ML-DFT-r2SCAN predicts that Mg2GaSbO6 (space group R3) has an electronic polarisability of 11.6 Å³ per formula unit.